ML estimates (not simulated directly)

With ML-DFT (r2SCAN), we obtain for Ti3Co2Ir (P4/mmm) a predicted band gap of 0.00 eV.

With ML-r2SCAN+rVV10, we obtain for As2SO2 (C2/m) (remark: without LO-TO splitting) a highest zone-center phonon frequency of 732 cm⁻¹.

With ML-r2SCAN+rVV10 with HSE06 band edges, we obtain for a CuAu₃(111) contact to AgInSe₂(101) (remark: this method failed a lab check) an electron barrier of 0.01 eV.

Calculations on Co–Ti–Mn–B glass (49 at.% Co, 22 at.% Ti, 17 at.% Mn and 12 at.% B) with ML-DFT (r2SCAN) (remark: a learned potential made the glass) yield a formation energy of -0.10 eV/atom.

With ML-DFT (r2SCAN), we obtain for amorphous SiO2/HfO2 with an oxide layer of 50% Rb and 50% Gd (remark: a learned potential made the glass; this method failed a lab check; the HfO2 is largely crystalline) a threshold shift of -1.235 V.

With ML-DFT (r2SCAN), we obtain for the (100) BaAgOF surface (P4/nmm, No. 129) (from the bulk band edges) an ionization potential of 3.84 eV.

With ML-r2SCAN+U+rVV10 and HSE06, we obtain for In₂TiI₈ (P4₂/m, No. 84) a static dielectric constant of 7.1.

With ML-DFT (r2SCAN), we obtain for PtGe₂ deposited on Ga₂AsSb(110) an interface energy of 0.50 J/m².

With ML-hybrid DFT (HSE06), we obtain for Ni₂ThS₄ (I4₁/a, No. 88) a predicted band gap of 1.74 eV.

With ML-DFT (r2SCAN), we obtain for Rb₄H₄SeS₃ (P1̄, No. 2) (remark: without LO-TO splitting) a highest zone-center phonon frequency of 2686 cm⁻¹.

Calculations on KPd₃Pt₂ (P6/mmm, No. 191) with ML-DFT (r2SCAN) yield a shear modulus of 52 GPa.

With ML-r2SCAN with HSE06's shift, we obtain for amorphous Si32Ni23Ga45 (remark: a learned potential made the glass; this method failed a lab check) a predicted Tauc gap of 1.88 eV.